SiO$_2$ (No. 71), interstitial O
functional: ML-HSE06
remark: further charges may be stable
E(0/+) - E$_{VBM}$: 0.76 eV

YScO3 (Ibca), interstitial Ni
functional: an ML model of the study of a defect (r2SCAN, against HSE06's band edges)
remark: further charges may be stable
ΔH$_f$ of the defect at E$_F$ = E$_{VBM}$ + E$_g$/2 in its most favorable growth limit: 2.22 eV

trigonal ZrTe$_2$(0001)/bcc W(110) interface
functional: ML-r2SCAN+rVV10
remark: this method failed a lab check
work of separation: 1.51 J/m2

Li$_3$Eu$_2$NbN$_4$ (No. 15), interstitial H
functional: ML-r2SCAN with HSE06 band edges
remark: further charges may be stable
E(0/+) - E$_{VBM}$: 1.01 eV

ScRh/BeTe(001) metal-semiconductor junction
functional: ML-r2SCAN
interfacial energy γ: 0.56 J/m2

crystalline IrPt/a-HfO$_2$ interface, interfacial oxygen 4.5 nm⁻²
functional: ML-r2SCAN
remark: a learned potential made the glass; this method failed a lab check
effective work function (EWF): 5.96 eV

RuO$_2$(110)/1L MoS$_2$ junction
functional: ML-r2SCAN+rVV10
W$_{ad}$ (unrelaxed): 0.41 J/m2

RbCu$_2$SiTe$_3$S (No. 1)
functional: ML-r2SCAN+rVV10
remark: without LO-TO splitting
highest optical phonon frequency at Γ: 501 1/cm

Se-Sb-Si glass (14 at.% Sb and 8 at.% Si, balance Se)
functional: ML-r2SCAN+D3
remark: a learned potential made the glass
estimated bandgap energy with band tails omitted: 1.36 eV

MgLa$_4$Y$_{15}$ (No. 123)
functional: ML-r2SCAN
estimated E$_g$: 0.00 eV

Cs$_3$In$_2$Te$_3$H$_3$Cl$_{20}$ (No. 5)
functional: ML-r2SCAN+rVV10
hole effective mass: 9.3 m_e

double-layer Nb$_2$AgF$_{12}$
functional: ML-r2SCAN+rVV10
remark: this method failed a lab check
work of separation: 0.255 J/m2